Approximate values: calculated results with some random noise added.

Within the approximate r2SCAN+rVV10 approximation, the work of interfacial separation for P31c silicon nitride (10-10) with a P6/mmm niobium diboride (0001) overlayer (remark: this method failed a lab check: work of separation) takes the value 3.71 J m-2.
The approximate DFT (r2SCAN) functional places the Gibbs free energy of grain boundary segregation for potassium in aluminum at 850 K at about -1.8 eV.
The approximate DFT (r2SCAN) data give the lowest calculated energy vs. the NN pair (charge -2, separation 4.21 Å) for a nearest-neighbor Na<sub>Mg</sub>–Na<sub>Mg</sub> pair in Mg1 O1 (Fm-3m) as 0.20 eV.
Result for In on Hf's site next to Ti on Hf's site in monoclinic HfO2 (P21/c), approximate hybrid DFT (HSE06) level, binding energy of the complex (> 0 is attractive) for neutral defects: 0.4 eV.
Approximate hybrid DFT (HSE06) puts the binding energy of the complex (> 0 is attractive) for neutral defects for a nearest-neighbor Mg<sub>Hf</sub>–Ba<sub>Hf</sub> pair in baddeleyite-type HfO<sub>2</sub> (remark: the host may rearrange around Ba_Hf–Mg_Hf(0); the host may rearrange around Ba_Hf(0)) at 1.25 eV.
The predicted change in n-type Schottky barrier height for P_Si at the a-Ti<sub>0.33</sub>(Si,Ge)0.67/Si<sub>0.5</sub>Ge<sub>0.5</sub> contact (sample 4, plane 1, site 3, neighbors: 2 Ti, 2 Ge, 2 Si), using approximate HSE06+SOC, is -0.1 eV.
If you need the binding energy of the complex (> 0 is attractive) for (Ga<sub>Ge</sub>–H<sub>i</sub>)[0] from Ga<sub>Ge</sub>[−1] + H<sub>i</sub>[+1] for Ga on Ge's site next to interstitial H in diamond-cubic Ge (Fd-3m), approximate DFT (r2SCAN) gives 0.59 eV.
Within the approximate r2SCAN+rVV10 with HSE06 band edges approximation, the VBO (DyCl<sub>3</sub> − La<sub>2</sub>Zr<sub>2</sub>O<sub>7</sub>) for Fd-3m lanthanum zirconate (110) covered by Cmcm dysprosium chloride (021) (remark: 4f levels left out) takes the value about -0.48 eV.
Applied to I in Pd at 600 K, approximate DFT (r2SCAN) gives the segregation energy at the most favorable site as -0.86 eV.
